Estimated by a model fitted to DFT

ML-estimated r2SCAN+rVV10 gives tetragonal TiGa3(001) deposited on fcc platinum(110) an interfacial work of separation of 5 J/m2.
ML-estimated r2SCAN+rVV10 predicts that tetragonal barium hydride iodide (001) deposited on trigonal bismuth phosphate (10-10) has an interfacial work of separation of 0.3 J/m2.
ML-estimated r2SCAN+rVV10 gives tetragonal silver aluminum selenide (103) deposited on layered lithium niobite (0001) an interfacial work of separation of 0.6 J/m2.
ML-estimated r2SCAN+rVV10 predicts that tetragonal Ti5Si4(001) deposited on trigonal lithium hexafluorozirconate (10-10) (remark: this method failed a lab check: work of separation) has an interfacial work of separation of 0.9 J/m2.